Within ML-r2SCAN with HSE06 band edges, YPd3 on 4H-SiC(000-1) (remark: this method failed a lab check) is found to have an electron barrier of 1.48 eV.
Within ML-r2SCAN with HSE06 band edges, TiPt8 on 4H-SiC(0001) (remark: this method failed a lab check) is found to have an electron barrier of 1.96 eV.
Nb3Os on Ga2AsP(001) was studied in ML-r2SCAN with HSE06 band edges (remark: this method failed a lab check), where its electron barrier equals 0.94 eV.
MgY on InP(001) was studied in ML-r2SCAN with HSE06 band edges (remark: this method failed a lab check), where its electron barrier equals 0.03 eV.